compound  theory  remark  ΔE$_f$ [eV/atom]
glassy Ge$_{0.09}$S$_{0.91}$  ML-r²SCAN+D3  a learned potential made the glass  -0.04
glassy Mg$_{0.64}$Si$_{0.31}$Ti$_{0.05}$O$_{1.36}$  ML-DFT-r2SCAN  a learned potential made the glass  -2.94
glassy SiAlO$_x$N$_y$ (Si:Al = 72:28, O:N = 62:38)  ML-DFT-r2SCAN  a learned potential made the glass  -2.17
amorphous Ga7Si6S87  ML-r²SCAN+D3  a learned potential made the glass  -0.15
glassy Ga$_{0.19}$Al$_{0.09}$Se$_{0.72}$  ML-r²SCAN+D3  a learned potential made the glass  -0.39
glassy Al$_{0.5}$Ti$_{0.39}$Si$_{0.07}$Ta$_{0.04}$O$_{1.77}$  ML-DFT-r2SCAN  a learned potential made the glass  -3.03
glassy Al$_{0.68}$Sr$_{0.32}$O$_{1.34}$  ML-DFT-r2SCAN  a learned potential made the glass  -3.18
amorphous Ge41Sb3Te38Se18  ML-r²SCAN+D3  a learned potential made the glass  -0.01
glassy Si$_{0.59}$Ti$_{0.41}$O$_2$  ML-DFT-r2SCAN  a learned potential made the glass  -2.94
glassy Sb$_{0.15}$Te$_{0.34}$S$_{0.51}$  ML-r²SCAN+D3  a learned potential made the glass  0.00
glassy Ga$_{0.1}$Sb$_{0.22}$Se$_{0.63}$S$_{0.05}$  ML-r²SCAN+D3  a learned potential made the glass  -0.23
glassy Al$_{0.44}$Mg$_{0.23}$Ta$_{0.17}$Si$_{0.16}$O$_{1.635}$  ML-DFT-r2SCAN  a learned potential made the glass  -3.02
glassy Si$_{0.67}$Al$_{0.17}$Sr$_{0.16}$O$_{1.755}$  ML-DFT-r2SCAN  a learned potential made the glass  -3.04
glassy Si$_{0.1}$Sb$_{0.13}$Te$_{0.77}$  ML-r²SCAN+D3  a learned potential made the glass  0.05
glassy Si$_{0.74}$Sc$_{0.18}$Ti$_{0.08}$O$_{1.91}$  ML-DFT-r2SCAN  a learned potential made the glass  -3.05
amorphous Si91Al9 oxynitride with 32% N  ML-DFT-r2SCAN  a learned potential made the glass  -2.22
glassy Ge$_{0.15}$As$_{0.28}$Te$_{0.25}$Se$_{0.32}$  ML-r²SCAN+D3  a learned potential made the glass  0.00
glassy Si$_{0.19}$As$_{0.44}$Te$_{0.37}$  ML-r²SCAN+D3  a learned potential made the glass  0.07
glassy SiAlO$_x$N$_y$ (Si:Al = 53:47, O:N = 61:39)  ML-DFT-r2SCAN  a learned potential made the glass  -2.20
glassy SiAlO$_x$N$_y$ (Si:Al = 66:34, O:N = 87:13)  ML-DFT-r2SCAN  a learned potential made the glass  -2.68
amorphous As56Al44 oxynitride with 36% N  ML-DFT-r2SCAN  a learned potential made the glass  -1.81
glassy Si$_{0.52}$Ta$_{0.32}$Sc$_{0.16}$O$_{2.08}$  ML-DFT-r2SCAN  a learned potential made the glass  -3.03
glassy Sb$_{0.27}$Te$_{0.19}$Se$_{0.54}$  ML-r²SCAN+D3  a learned potential made the glass  -0.07
amorphous Se89Al11 oxide  ML-DFT-r2SCAN  a learned potential made the glass  -1.60